Formula, Symmetry, Theory, Shear modulus of elasticity [GPa]
monoclinic Hf2Nb2C3, "C2/m, No. 12", ML-r²SCAN, 147
monoclinic HfF, "C2, No. 5", ML-r2SCAN+rVV10, 41.4
triclinic Mn2Ag3Au6, "P-1, No. 2", ML-r²SCAN, 30.6
monoclinic ScHfCoSi2, "C2/m, No. 12", ML-r²SCAN, 97
tetragonal SnCd2Al6P5S4, "I-4m2, No. 119", ML-r2SCAN+rVV10, 27.5
cubic ordered Ca3Zn2Sn1.5Ge4.5Pt7Rh, "P-43m, No. 215", ML-r²SCAN, 31.0
tetragonal Ca2CuAuN, "P4/mmm, No. 123", ML-r²SCAN, 40.6
YPtInGa4, P4/mmm, ML-r²SCAN, 39.9
rhombohedral MgAl, "R-3m, No. 166", ML-r²SCAN, 29.3
triclinic C11H11N3O2S, "P-1, No. 2", ML-r2SCAN+rVV10, 5.7
tetragonal Nb2VRu, "P4/mmm, No. 123", ML-r²SCAN, 89
tetragonal KLiTiO3, "I-4m2, No. 119", ML-r²SCAN, 31.7
Li4TiZn7Ga8, C2/m, ML-r²SCAN, 37.0
cubic Hg7Cd24RuSe32, "P-43m, No. 215", ML-r2SCAN+rVV10, 13.2
AgRu3Os3Al2Y7, P-1, ML-r2SCAN+rVV10, 42.4
orthorhombic Mg3Hf4B7, "Cmcm, No. 63", ML-r²SCAN, 96